These calculated values have been blurred a little, so none is exact.

[approximate r²SCAN] The top of the highest hop in which the guest moves for Cu migration by the vacancy mechanism in Ag (Fm-3m, fcc, on Ag's site, paired with a vacancy of Ag) is about 0.6 eV.
For the top of the highest hop in which the guest moves of diffusion of the Ta_{Ag}-V_{Ag} complex in Ag (remark: The lowest form has the vacancy as far from the guest as the definition allows, so they may repel, and be kept together only by the definition), approximate r²SCAN yields 1.13 eV.
Density functional theory with approximate HSE puts the top of the highest hop in which the guest moves for diffusion of the Fe_{Al}-V_{Al} complex in AlAs (-3 charge state, unpaired electrons: 5) at 0.9 eV.
Approximate HSE puts the top of the highest hop in which the guest moves for diffusion of the Si_{Al}-V_{Al} complex in monoclinic Al2O3 (C2/m, θ-phase, -2 charge state) at 3.6 eV.
For a system consisting of diffusion of the In_{Ga}-V_{Ga} complex in GaSb (-3 charge state), the approximate r²SCAN top of the highest hop in which the guest moves is about 1.25 eV.
Going by approximate r²SCAN, the top of the highest hop in which the guest moves for diffusion of the In_{Zn}-V_{Zn} complex in ZnO (-1 charge state) should be 0.95 eV.
Property: top of the highest hop in which the guest moves; system: Pd migration by the vacancy mechanism in Co (P63/mmc, hcp, on Co's site, paired with a vacancy of Co); approximate r²SCAN value: about 0.51 eV.
Within approximate HSE, the top of the highest hop in which the guest moves for diffusion of the Ti_{Al}-V_{Al} complex in AlAs (-2 charge state) comes to about 0.6 eV.
Using approximate r²SCAN, we find that the top of the highest hop in which the guest moves for diffusion of the Cu_{Ta}-V_{Ta} complex in cubic TaC (Fm-3m, rock-salt) is about 0.17 eV.
The approximate r²SCAN data give the top of the highest hop in which the guest moves for diffusion of the Cl_{Se}-V_{Se} complex in ZnSe (+3 charge state) (remark: The guest and the vacancy have formal charges of one sign, so they may repel, and be kept together only by the definition) as 0.62 eV.
Evaluating the top of the highest hop in which the guest moves for Mo migration by the vacancy mechanism in Nb (Im-3m, bcc, on Nb's site, paired with a vacancy of Nb) with approximate r²SCAN gives about 1.33 eV.
For diffusion of the Au_{Al}-V_{Al} complex in Al, the top of the highest hop in which the guest moves at the approximate r²SCAN level of theory is about 0.6 eV.
Here the top of the highest hop in which the guest moves for Pd migration by the vacancy mechanism in TiN (Fm-3m, rock-salt, on Ti's site, paired with a vacancy of Ti) is given by approximate r²SCAN as 0.75 eV.
For the top of the highest hop in which the guest moves for diffusion of the Mg_{Y}-V_{Y} complex in cubic Y2O3 (Ia-3, bixbyite, -4 charge state) (remark: The guest and the vacancy have formal charges of one sign, so they may repel, and be kept together only by the definition), the approximate r²SCAN value is about 1.98 eV.
For Al migration by the vacancy mechanism in GaP (F-43m, zinc-blende, on Ga's site, paired with a vacancy of Ga, charge -3), the top of the highest hop in which the guest moves expected from approximate r²SCAN is about 1.9 eV.
